A fitted model's guesses (not calculations):

With ML-DFT (r2SCAN), we obtain for tetragonal Cu2VSc7O2 in No. 123 a worst-axis ρ_0λ of 67 ×10⁻¹⁶ Ω m².
Calculations on monoclinic Pt2Zn4NbTi in No. 12 with ML-DFT (r2SCAN) yield a worst-axis ρ_0λ of 30.0 ×10⁻¹⁶ Ω m².
With ML-DFT (r2SCAN), we obtain for tetragonal InRh4Fe3 in No. 139 a worst-axis ρ_0λ of 18.6 ×10⁻¹⁶ Ω m².
Calculations on trigonal Cu3Rh2Hf4 in No. 164 with ML-DFT (r2SCAN) yield a worst-axis ρ_0λ of 20.7 ×10⁻¹⁶ Ω m².
With ML-DFT (r2SCAN), we obtain for orthorhombic Cu2GdZr in No. 38 a worst-axis ρ_0λ of 24.2 ×10⁻¹⁶ Ω m².
Calculations on orthorhombic NiW6Sc in No. 53 with ML-DFT (r2SCAN) yield a worst-axis ρ_0λ of 20.3 ×10⁻¹⁶ Ω m².
Calculations on tetragonal CuAu12Fe3 in No. 123 with ML-DFT (r2SCAN) yield a worst-axis ρ_0λ of 17.8 ×10⁻¹⁶ Ω m².
With ML-DFT (r2SCAN), we obtain for tetragonal AlMn5Sc2B2 in No. 127 a worst-axis ρ_0λ of 36.2 ×10⁻¹⁶ Ω m².
Calculations on orthorhombic Zn5PtRh2 in No. 69 with ML-DFT (r2SCAN) yield a worst-axis ρ_0λ of 22.3 ×10⁻¹⁶ Ω m².
With ML-DFT (r2SCAN), we obtain for Sc5Ga2 in C2/c a worst-axis ρ_0λ of 54 ×10⁻¹⁶ Ω m².
Calculations on trigonal Zn2Mg2CaGe in No. 164 with ML-DFT (r2SCAN) yield a worst-axis ρ_0λ of 23.1 ×10⁻¹⁶ Ω m².
With ML-DFT (r2SCAN), we obtain for AlPd3Au12 in P4/mmm a worst-axis ρ_0λ of 12.3 ×10⁻¹⁶ Ω m².
With ML-DFT (r2SCAN), we obtain for orthorhombic Ir2NiY2 in No. 71 a worst-axis ρ_0λ of 27.5 ×10⁻¹⁶ Ω m².
With ML-DFT (r2SCAN), we obtain for monoclinic MnNiLa2N in No. 11 a worst-axis ρ_0λ of 60 ×10⁻¹⁶ Ω m².
With ML-DFT (r2SCAN), we obtain for hexagonal Hf7Bi2As2Ir in No. 187 a worst-axis ρ_0λ of 48.4 ×10⁻¹⁶ Ω m².
With ML-DFT (r2SCAN), we obtain for tetragonal Zn2Ti2N in No. 127 a worst-axis ρ_0λ of 28.5 ×10⁻¹⁶ Ω m².